Task: estimate the ML-r2SCAN meta-GGA result for rhombohedral KCu$_{5}$As$_{3}$ (space group R$\bar{3}$m).
Answer: electron-phonon resistivity at 300 K 35.3 μΩ-cm